# Properties predicted by machine learning for materials that may not exist

1. C12H8Cl4O2 in C2/c: ML-r2SCAN+rVV10 shifted to the HSE06 gap onset of direct absorption at 10 per μm 4.92 eV
2. CsGe2I5 in I4/mcm: ML-r2SCAN+rVV10 shifted to the HSE06 gap onset of direct absorption at 10 per μm 2.81 eV
3. Ca3Mo2O7 (calcium molybdenum oxide) in Cmc2_1: ML-r2SCAN+U shifted to the HSE06 gap onset of direct absorption at 10 per μm 2.22 eV
4. SrAg2SiF8 in P2/m: ML-r2SCAN shifted to the HSE06 gap onset of direct absorption at 10 per μm 7.56 eV